Within ML-DFT (r2SCAN), Ba₉Mg₆Ga₁₃Ni [C2/m, No. 12] is found to have an interband ε2 at 0.75 eV of 35.9.
Within ML-DFT (r2SCAN), Y4MnNb4Fe7 [Imm2] is found to have an interband ε2 at 0.75 eV of 48.9.
Within ML-DFT (r2SCAN), Ca2RhHf3Sb4 [P-1] is found to have an interband ε2 at 0.75 eV of 20.5.
Within ML-DFT (r2SCAN), Ir₂AuGa [Fm3̄m, No. 225] is found to have an interband ε2 at 0.75 eV of 29.3.
Within ML-DFT (r2SCAN), Pd5Cu2Ga [Pbam] is found to have an interband ε2 at 0.75 eV of 62.
Sr4Al4GaBi [P-4m2] was studied in ML-DFT (r2SCAN), where its interband ε2 at 0.75 eV equals 21.3.
Within ML-DFT (r2SCAN), ZnAg₄In [C2/m, No. 12] is found to have an interband ε2 at 0.75 eV of 33.7.
Within ML-DFT (r2SCAN), Ca₂ZnGa₇ [P4̄m2, No. 115] is found to have an interband ε2 at 0.75 eV of 23.6.